rhombohedral barium scandium iridium oxide (Ba4ScIr3O12) in R-3m, No. 166 by ML-DFT-HSE06 => predicted electronic band gap 0.5 eV
body-centered cubic Ta, isolated Ge solute atom by ML-DFT-r2SCAN => ΔH_sol (elemental solute reference) -0.6 eV
ZrSiS/single-layer ZrS3 contact by ML-r2SCAN+rVV10 => work of separation without relaxation 0.3 J m-2
monoclinic Th2C2Sb in C2/c, No. 15, neutral thorium vacancy defect, Th-rich regime by ML-DFT-r2SCAN => energy of formation 4.9 eV
triclinic strontium yttrium vanadium oxide (SrY6V4O20) in P-1, No. 2, molybdenum-for-vanadium substitution by ML-r2SCAN with HSE06 band edges (remark: further charges may be stable) => (0/1+) charge transition level above the VBM 3.6 eV
orthorhombic titanium vanadium boride (Ti4VB6) in Cmmm, No. 65 by ML-DFT-r2SCAN => bulk modulus K 239 GPa
a-Zr16.6Al12Si6.7O64.7 by ML-r2SCAN+rVV10 (remark: a learned potential made the glass) => ρ 4.2 g/cm^3
triclinic TaHf3CaBa2RbO12 in P1, No. 1 by ML-DFT-HSE06 => predicted electronic band gap 4.7 eV
a-Si–Hf–O–N (25.6 at.% Si, 13.2 at.% Hf, 28.1 at.% O and 33 at.% N) by ML-r2SCAN+rVV10 (remark: a learned potential made the glass) => energy of formation ΔEf -2.1 eV/atom
rhombohedral intermetallic La2YCu9 in R-3m, No. 166 by ML-DFT-r2SCAN => predicted electronic band gap 0.0 eV
BiGaO3/Ba0.5Pb0.5Sn0.25Ti0.75O3 heterojunction (substrate: LSAT(001)) by an ML model of a dielectric-dependent hybrid + spin-orbit coupling (remark: this method failed a lab check) => conduction band lineup (Ba0.5Pb0.5Sn0.25Ti0.75O3 measured from BiGaO3) -0.7 eV
TiNiSn(100)/Sr4As2O(001) stack by ML-r2SCAN+rVV10 (remark: this method failed a lab check) => work of separation 1.4 J m-2
monoclinic lithium rhenium oxide (Li5ReO6) in C2/m, No. 12, vanadium-for-lithium substitution, growth conditions giving the lowest defect formation energy by ML-r2SCAN with HSE06 band edges (remark: further charges may be stable) => formation energy (EF = Eg/2) -2.2 eV
monoclinic neptunium beryllium indium nitride (Np2Be10InN11) in P21, No. 4 by ML-DFT-r2SCAN => hole effective mass mh* 7 m0
PdGe(101) deposited on hexagonal BN(0001) by ML-r2SCAN+rVV10 with HSE06 band edges (remark: this method failed a lab check) => electron barrier height 3.1 eV
β-Al0.25In0.5Ga1.25O3/β-(In0.125Ga0.875)2O3 heterojunction (substrate: β-Al1.25Ga0.75O3(−201)) by an ML model of a dielectric-dependent hybrid + spin-orbit coupling (remark: this method failed a lab check) => valence band lineup (β-Al0.25In0.5Ga1.25O3 measured from β-In0.25Ga1.75O3) 0.3 eV
a-Zn32.6Si6.3Ga6.3O54.8 by ML-r2SCAN+rVV10 (remark: a learned potential made the glass) => energy of formation ΔEf -1.9 eV/atom
TbHg(100) deposited on InBr(010) by ML-r2SCAN+rVV10 with HSE06 band edges (remark: this method failed a lab check; 4f levels left out) => electron barrier height 0.4 eV
PdSiO4 in C2/m by ML-r2SCAN+rVV10 => heat of formation -1.7 eV/atom
Ca8Ti7H4O20 in P1 by ML-r2SCAN+U => bulk modulus K 126 GPa
amorphous SiO2/HfO2 with a mixed-oxide dipole layer (50% Sr, 50% Zr) by ML-DFT-r2SCAN (remark: a learned potential made the glass; this method failed a lab check; the HfO2 is largely crystalline) => Vth shift -0.69 V
hexagonal rubidium gold sulfide (Rb4Au6S5) in P-62c, No. 190, temperature: 300 by ML-r2SCAN+rVV10 => Tr(κL)/3 of the isotopically pure material at room temperature (BTE, r2SCAN functional) 0.5 W m⁻¹ K⁻¹
TbPSe2S in Cc by ML-G0W0 with spin-orbit coupling (remark: 4f levels left out) => predicted electronic band gap 2.2 eV
trigonal intermetallic Y5Ga5IrPd4 in P312, No. 149 by ML-DFT-r2SCAN => bulk modulus K 102 GPa
a-La–Zr–O–N (21.8 at.% La, 16.5 at.% Zr, 53.7 at.% O and 8 at.% N) by ML-r2SCAN+rVV10 (remark: a learned potential made the glass) => E-modulus 96 GPa
monoclinic lithium tantalum oxide (Li5TaO5) in C2/m, No. 12, sulfur-for-oxygen substitution by ML-r2SCAN with HSE06 band edges (remark: further charges may be stable) => (0/1+) charge transition level above the VBM 1.3 eV
amorphous Si96Ba4 oxynitride with 66% N by ML-r2SCAN with HSE06's shift (remark: a learned potential made the glass; this method failed a lab check) => predicted Tauc gap 4.8 eV
β-In0.5Ga1.5O3/β-In0.25Ga1.75O3 on β-Al0.25In0.25Ga1.5O3(010) by an ML model of a dielectric-dependent hybrid + spin-orbit coupling (remark: this method failed a lab check) => conduction band lineup (β-In0.25Ga1.75O3 measured from β-In0.5Ga1.5O3) 0.2 eV
a-GePSeS (atomic ratio Ge:P:Se:S = 41:13:39:7) by ML-r2SCAN+rVV10 (remark: a learned potential made the glass) => energy of formation ΔEf -0.1 eV/atom
GaAsP (37.5% P)/ZnSeTe (18.75% Te) heterojunction (substrate: Zn0.6875Mg0.3125Se(001)) by ML-HSE06 + spin-orbit coupling (remark: this method failed a lab check) => conduction band lineup (ZnSe0.8125Te0.1875 measured from GaAs0.625P0.375) 0.0 eV
Sn(100) coating on polar orthorhombic hafnia-type ZrO2(110) by ML-r2SCAN+rVV10 with HSE06 band edges => electron barrier height 1.9 eV
orthorhombic intermetallic CrFe14Pt in Cmmm, No. 65 by ML-DFT-r2SCAN => heat of formation 0.0 eV/atom